LiIrGaAl (space group F-43m) was studied in ML-r2SCAN meta-GGA, where its resistivity times mean free path equals 8.3 ×10⁻¹⁶ Ω m².
Within ML-r2SCAN meta-GGA, ZrGa6Ir3Rh3 (space group P-42m) is found to have a resistivity times mean free path of 17.9 ×10⁻¹⁶ Ω m².
ScSn2 (space group P63/mmc) was studied in ML-r2SCAN meta-GGA, where its resistivity times mean free path equals 16.0 ×10⁻¹⁶ Ω m².
Within ML-r2SCAN meta-GGA, MoPtRh (space group Imm2) is found to have a resistivity times mean free path of 7.7 ×10⁻¹⁶ Ω m².
CaRuGe4 (space group I4/mcm) was studied in ML-r2SCAN meta-GGA, where its resistivity times mean free path equals 40.8 ×10⁻¹⁶ Ω m².
Rh8Zn2Ga (space group C2/m) was studied in ML-r2SCAN meta-GGA, where its resistivity times mean free path equals 13.8 ×10⁻¹⁶ Ω m².
Within ML-r2SCAN meta-GGA, NaTi6Si3Ir3 (space group P3m1) is found to have a resistivity times mean free path of 30.8 ×10⁻¹⁶ Ω m².
Ti3Nb2Co5Mo2W5 (space group R-3m) was studied in ML-r2SCAN meta-GGA, where its resistivity times mean free path equals 19.6 ×10⁻¹⁶ Ω m².